Formula, Symmetry, System, Theory, Remark, Result
ordered Mg0.5Cd0.5SnP2, No. 82, temperature: 300, ML-r2SCAN+D4, -, "directionally averaged lattice thermal conductivity κ_l at room temperature for a monoisotopic composition (Peierls–Boltzmann equation, r2SCAN) 16.1 W/m-K"
In0.25Ga0.75As0.4375P0.5625/Zn0.125Mg0.875S on AlP0.125Sb0.875(001), -, -, ML-HSE06+SOC, this method failed a lab check, barrier height for holes going from In0.25Ga0.75As0.4375P0.5625 to Zn0.125Mg0.875S 1.95 eV
R3m NiS(02-21) on F-43m CdTe(110), -, -, ML-r2SCAN+rVV10 with HSE06 band edges, this method failed a lab check, n-type Schottky barrier 0.58 eV
amorphous SiO2/HfO2 interface modified by an oxide layer of 75 at.% Ga and 25 at.% Nb on a cation basis, -, -, ML-r2SCAN, a learned potential made the glass; this method failed a lab check; the HfO2 is largely crystalline, V_t shift 0.091 V
59Ta₂O₅–21La₂O₃–20Y₂O₃ glass (mol%), -, -, ML-r2SCAN, a learned potential made the glass, estimated gap with tail states 3.90 eV
magnesium germanium nitride, No. 33, vanadium-for-Mg substitution, ML-r2SCAN with HSE06 band edges, further charges may be stable, E(+/0) - E_VBM 3.08 eV
Co3(BO3)(AsO4), Cm, -, ML-r2SCAN+U, -, shear modulus μ 43.2 GPa
"In0.6875Al0.0625Ga0.25As–In0.625Al0.375As0.625P0.375 heterointerface, (001) orientation, at the in-plane lattice constant of InSb", -, -, ML-HSE06+SOC, this method failed a lab check, barrier height for electrons going from In0.6875Al0.0625Ga0.25As to In0.625Al0.375As0.625P0.375 0.48 eV
monolayer MoSSe (Se side down) on HfSiS, -, -, ML-r2SCAN+rVV10, -, unrelaxed W_sep 0.30 J/m²
monolayer Sb2Te3 contacted by VN(100), -, -, ML-r2SCAN+rVV10, -, unrelaxed W_sep 0.54 J/m²
HgIn3NSe4, No. 1, -, "ML-HSE06 with spin-orbit coupling where it matters, over all directions", -, m_e* 0.124 mₑ
scandium indium gallium arsenide ScIn3Ga4As8, No. 176, -, ML-r2SCAN+rVV10, -, bulk modulus B 62 GPa